ML-HSE06 + spin-orbit coupling predicts that In0.25Al0.75Sb/InAs0.9375Sb0.0625 on InP(001) (remark: this method failed a lab check) has a valence-band edge of In0.25Al0.75Sb above that of InAs0.9375Sb0.0625 of 0.42 eV.